Estimates, from a fitted model

Each compound, then its ML-estimated highest phonon frequency [cm⁻¹]
Cr₄O₁₁.₂F₀.₈ 1100
GePbO₄ 780
SrBi3I11 160
WBi₂MgO₆ 800
Co0.08C0.92 1500
CrO₆Sr₂Zn 790
K0.08Li0.92CrO2 620
MnGe₂Gd 270
Zn2La3As3O14 880
Cu3TeSe3Cl 260
Y₁.₉₅Ta₀.₀₅Mo₃O₁₂ (Pba2) 980
VRb₃Se₄ 370
MgCa₂Cl₂O₂ 560
CoNaN₂ 960
Ba2NiH6 1600
Cr8O6F13 700
Zn₁.₉₄Co₀.₀₆O₃ (R3̄c) 700
Ti₂Te₄Br₂O₁₁ 800
AgH₂N 2900
IrNaNO 740
Er₂AgI₇ 170
Sn₂TaNa₂ 250
Rb3Sc2Br9 260
Y₂CoS₂O₂ 570